At the ML-DFT-r2SCAN level, the (201̄) surface plane of monoclinic CuGa₂O₂(PO₄) in C2 shows a surface energy of 0.75 J/m2.
At the ML-DFT-r2SCAN level, tetragonal Na₂Ba₂In in P4/mbm shows a predicted band gap of 0.00 eV.
At the ML-r2SCAN with HSE06 band edges level, the gold self-interstitial (Auᵢ) in orthorhombic Ca₄CsAuO₆ in Cmcm (remark: further charges may be stable) shows a transition level above valence band (0/-1) of 2.64 eV.
According to ML-r2SCAN and r2SCAN+rVV10, tetragonal BaIn₂Se₄ in I422 has an electronic permittivity of 5.77.
According to ML-RPBE, the (100) surface plane of orthorhombic Dy₂Al₃Ge₄ in Cmce has an adsorption energy of H by RPBE of -0.17 eV.
According to ML-DFT-r2SCAN, the (102) surface plane of orthorhombic FeMn₄Nb₈ in Fmmm has a surface energy of 2.41 J/m2.
According to ML-r2SCAN+rVV10, Tl2CuBr3Cl in Pmmn has a hole mass of 0.97 m_e.
At the ML-DFT-HSE06 level, the (132) surface plane of monoclinic Ba₂CuWO₆ in C2/m (from the bulk band edges) shows an ionization energy of 6.92 eV.